Surrogate-model predictions

surrogate HSE06 hybrid DFT predicts that Nb on Hf's site next to Se on O's site in monoclinic HfO2 in P21/c (remark: shallow levels aren't counted) has a (-/2-) level relative to the valence band maximum of 5.58 eV.
ML-estimated HSE06 hybrid DFT gives Hf on Zr's site next to P on Zr's site in monoclinic ZrO2 in P21/c (remark: shallow levels aren't counted) a (-/3-) level relative to the valence band maximum of 4.89 eV.
ML-predicted HSE06 hybrid DFT gives a beryllium–vacancy defect pair (Be_Ga–V_P) in GaP (remark: shallow levels aren't counted) a (0/-) level relative to the valence band maximum of 1.66 eV.
ML-predicted HSE06 hybrid DFT gives a selenium–vacancy defect pair (Se_O–V_Si) in alpha-quartz SiO₂ (remark: shallow levels aren't counted) a (2+/0) level relative to the valence band maximum of 2.72 eV.
estimated HSE06 hybrid DFT gives a beryllium–copper defect pair (Be_Al–Cuᵢ) in α-Al₂O₃ (remark: shallow levels aren't counted) a (0/2-) level relative to the valence band maximum of 7.64 eV.
ML-estimated HSE06 hybrid DFT gives an aluminum–tin defect pair (Al_Zn–Sn_Zn) in InGaZnO₄ in P2/m, monoclinic (ordered alloy structure) (remark: shallow levels aren't counted) a (2+/+) level relative to the valence band maximum of 2.78 eV.
surrogate HSE06 hybrid DFT gives a lanthanum–lithium defect pair (La_Zr–Liᵢ) in ZrSiO₄ in I4₁/amd, tetragonal (remark: shallow levels aren't counted) a (+/0) level relative to the valence band maximum of 0.22 eV.
estimated HSE06 hybrid DFT predicts that a gallium–phosphorus defect pair (Ga_C–P_C) in 4H-SiC (remark: shallow levels aren't counted) has a (+/0) level relative to the valence band maximum of 0.94 eV.